Estimates for ideal, clean interfaces

monoclinic Ga4GeO8 (001) on an orthorhombic KAuO2 (010) substrate by ML-predicted r2SCAN+rVV10 -> work of separation W_sep 0.5 J/m²
cubic NaCl (110) on an orthorhombic LaScO3 (001) substrate by ML-predicted r2SCAN+rVV10 -> work of separation W_sep 1 J/m²
rhombohedral Y2C (0001) on an orthorhombic Ag2GeS3 (100) substrate by ML-predicted r2SCAN+rVV10 (remark: this method failed a lab check: work of separation) -> work of separation W_sep 2.5 J/m²
cubic HfB12 (111) on a tetragonal Ta2Si (112) substrate by ML-predicted r2SCAN+rVV10 -> work of separation W_sep 5.6 J/m²
hexagonal NbN (10-10) on a tetragonal SnO2 (110) substrate by ML-predicted r2SCAN+rVV10 (remark: this method failed a lab check: work of separation) -> work of separation W_sep 1.3 J/m²
cubic LaNi2 (100) on a fcc Cu (111) substrate by ML-predicted r2SCAN+rVV10 -> work of separation W_sep 2.9 J/m²
B2 VTc (111) on a fcc Cu (100) substrate by ML-predicted r2SCAN+rVV10 -> work of separation W_sep 3.5 J/m²
kagome CoSn (10-10) on a cubic MgAg (111) substrate by ML-predicted r2SCAN+rVV10 -> work of separation W_sep 2.6 J/m²
CdSb-type ZnAs (010) on a cubic KMgF3 (110) substrate by ML-predicted r2SCAN+rVV10 -> work of separation W_sep 0.4 J/m²
C49 ZrSi2 (021) on an orthorhombic IrGe (101) substrate by ML-predicted r2SCAN+rVV10 -> work of separation W_sep 3.3 J/m²
cubic V3Sn (100) on a cubic ScS (100) substrate by ML-predicted r2SCAN+rVV10 -> work of separation W_sep 1.7 J/m²
rhombohedral Sb (0001) on a cubic LaNi2 (100) substrate by ML-predicted r2SCAN+rVV10 -> work of separation W_sep 1.5 J/m²
hexagonal Zr (0001) on a hexagonal Na3P (10-10) substrate by ML-predicted r2SCAN+rVV10 (remark: this method failed a lab check: work of separation) -> work of separation W_sep 1.2 J/m²
Fm-3m Pd(100) on P63/mcm Sc5Si3(10-10) by ML-predicted r2SCAN+rVV10 -> work of separation W_sep 4.6 J/m²
bcc Mo (111) on a cubic Ca (111) substrate by ML-predicted r2SCAN+rVV10 -> work of separation W_sep 2.4 J/m²
P42/mnm IrO2(101) on R32 Ni3S2(10-11) by ML-predicted r2SCAN+rVV10 -> work of separation W_sep 1.4 J/m²
pyrite-type PdAs2 (110) on a monoclinic Co2Al9 (001) substrate by ML-predicted r2SCAN+rVV10 -> work of separation W_sep 2.3 J/m²
monoclinic TaTe2 (20-1) on a D022 NbGa3 (001) substrate by ML-predicted r2SCAN+rVV10 -> work of separation W_sep 1 J/m²
P6/mmm TiB2(10-11) on R-3m NaN3(11-20) by ML-predicted r2SCAN+rVV10 (remark: this method failed a lab check: work of separation) -> work of separation W_sep 0.8 J/m²
Co(0001) on YSi(010) (CrB structure) by ML-predicted r2SCAN+rVV10 (remark: this method has passed no lab check, and failed one on pairs that react) -> work of separation W_sep 2.7 J/m²
orthorhombic Y4C5 (110) on a rutile IrO2 (101) substrate by ML-predicted r2SCAN+rVV10 -> work of separation W_sep 3.4 J/m²
antifluorite Rh2P (100) on a fcc Al (110) substrate by ML-predicted r2SCAN+rVV10 -> work of separation W_sep 5.2 J/m²
P6/mmm TaB2(0001) on C2/m Pt3Si(10-1) by ML-predicted r2SCAN+rVV10 -> work of separation W_sep 4.9 J/m²
cubic AuZn (100) on a fcc Au (111) substrate by ML-predicted r2SCAN+rVV10 -> work of separation W_sep 2.6 J/m²